Machine-learning estimates for real and hypothetical materials:

Calculations on the Si–ZnS₀.₅₆₂₅Te₀.₄₃₇₅ heterointerface, coherently strained to (110)-oriented Ge with ML-HSE06 + SOC (remark: this method failed a lab check) yield a valence band offset ΔEv (positive if lower in ZnS₀.₅₆₂₅Te₀.₄₃₇₅) of 0.51 eV.
Calculations on the Zn₀.₄₃₇₅Cd₀.₅₆₂₅Se–CdS heterointerface, coherently strained to (001)-oriented Zn₀.₆₂₅Cd₀.₃₇₅Se with ML-HSE06 + SOC (remark: this method failed a lab check) yield a valence band offset ΔEv (positive if lower in CdS) of 0.61 eV.
Calculations on In0.4375Al0.5625As/Hg0.4375Cd0.1875Mg0.375Se on InAs0.5625Sb0.4375(110) with ML-HSE06 + SOC (remark: this method failed a lab check) yield a valence band offset ΔEv (positive if lower in Hg₀.₄₃₇₅Cd₀.₁₈₇₅Mg₀.₃₇₅Se) of 0.64 eV.
Calculations on Si/Si0.46875Ge0.53125 on Si0.5Ge0.5(001) with ML-HSE06 + SOC (remark: this method failed a lab check) yield a valence band offset ΔEv (positive if lower in Si₀.₄₆₈₇₅Ge₀.₅₃₁₂₅) of -0.29 eV.
Calculations on the Zn₀.₅Cd₀.₅S–In₀.₀₆₂₅Ga₀.₉₃₇₅As heterointerface, coherently strained to (110)-oriented AlAs₀.₇₅P₀.₂₅ with ML-HSE06 + SOC (remark: this method failed a lab check) yield a valence band offset ΔEv (positive if lower in In₀.₀₆₂₅Ga₀.₉₃₇₅As) of -1.60 eV.
Calculations on the In₀.₆₈₇₅Al₀.₁₂₅Ga₀.₁₈₇₅As₀.₁₈₇₅P₀.₈₁₂₅–In₀.₁₂₅Al₀.₈₇₅Sb heterointerface, coherently strained to (001)-oriented InP with ML-HSE06 + SOC (remark: this method failed a lab check) yield a valence band offset ΔEv (positive if lower in In₀.₁₂₅Al₀.₈₇₅Sb) of -0.89 eV.
With ML-HSE06 + SOC, we obtain for the ZnS₀.₅₆₂₅Te₀.₄₃₇₅–In₀.₈₁₂₅Al₀.₁₈₇₅P₀.₆₈₇₅Sb₀.₃₁₂₅ heterointerface, coherently strained to (001)-oriented InP (remark: this method failed a lab check) a valence band offset ΔEv (positive if lower in In₀.₈₁₂₅Al₀.₁₈₇₅P₀.₆₈₇₅Sb₀.₃₁₂₅) of -0.57 eV.
With ML-HSE06 + SOC, we obtain for the In₀.₅₆₂₅Al₀.₁₈₇₅Ga₀.₂₅As₀.₆₂₅P₀.₃₇₅–GaAs₀.₈₇₅Sb₀.₁₂₅ heterointerface, coherently strained to (001)-oriented InP (remark: this method failed a lab check) a valence band offset ΔEv (positive if lower in GaAs₀.₈₇₅Sb₀.₁₂₅) of -0.47 eV.
Calculations on the GaAs₀.₈₇₅Sb₀.₁₂₅–In₀.₁₈₇₅Ga₀.₈₁₂₅As₀.₈₇₅P₀.₁₂₅ heterointerface, coherently strained to (001)-oriented GaAs with ML-HSE06 + SOC (remark: this method failed a lab check) yield a valence band offset ΔEv (positive if lower in In₀.₁₈₇₅Ga₀.₈₁₂₅As₀.₈₇₅P₀.₁₂₅) of 0.20 eV.
Calculations on AlP/Al0.3125Ga0.6875P on Al0.625Ga0.375P(001) with ML-HSE06 + SOC (remark: this method failed a lab check) yield a valence band offset ΔEv (positive if lower in Al₀.₃₁₂₅Ga₀.₆₈₇₅P) of -0.43 eV.
Calculations on the In₀.₆₂₅Al₀.₃₇₅As₀.₉₃₇₅Sb₀.₀₆₂₅–InAs₀.₃₇₅P₀.₆₂₅ heterointerface, coherently strained to (001)-oriented InP with ML-HSE06 + SOC (remark: this method failed a lab check) yield a valence band offset ΔEv (positive if lower in InAs₀.₃₇₅P₀.₆₂₅) of 0.16 eV.
Calculations on the Si₀.₉₀₆₂₅Ge₀.₀₉₃₇₅–Si₀.₇₈₁₂₅Ge₀.₂₁₈₇₅ heterointerface, coherently strained to (001)-oriented Si₀.₈₇₅Ge₀.₁₂₅ with ML-HSE06 + SOC (remark: this method failed a lab check) yield a valence band offset ΔEv (positive if lower in Si₀.₇₈₁₂₅Ge₀.₂₁₈₇₅) of -0.11 eV.